Machine-learning estimates, not calculations

wurtzite GaN, Se occupying one N site in the first coordination shell of a single Ga vacancy; ML-HSE06 (remark: shallow levels aren't counted); energy of the +1/0 transition above the valence band top: 0.98 eV